Crystal, Theory, Remark, Volumetric mass density [g/cm³]
amorphous Hf₂₆.₃Te₁₀.₂O₄₄.₄N₁₉, ML-r2SCAN+rVV10, a learned potential made the glass, 8.42
amorphous La₂₇.₇Zr₁₀.₂O₆₂, ML-r2SCAN+rVV10, a learned potential made the glass, 6.04